A fitted model's guesses for materials that may not exist.

crystal  symmetry  theory  Debye temperature of the mean phonon frequency [K]
HoTiAuO₅  R3m  ML-r2SCAN  659
ordered Sr₀.₅Ca₀.₅Sn₀.₅Ge₀.₅O₂  P-4m2  ML-r2SCAN+rVV10  527